A fitted model's guesses for real and hypothetical materials (not simulated directly).

Calculations on crystalline AlNb on amorphous HfO2 with 2 O/nm² between them with ML-DFT-r2SCAN (remark: a learned potential made the glass) yield a unrelaxed work of separation of 2.87 J/m².